Learned estimates of DFT results for known or invented materials (not calculations):

ML-DFT-r2SCAN run on TlEu(CO3)2 (space group C2/c, no. 15) finished: electron effective mass = 14.0 m_e
ML-DFT-r2SCAN run on Na4Ga3Ni3Ag6Ir (space group Cmm2), (001) surface finished: work function = 3.11 eV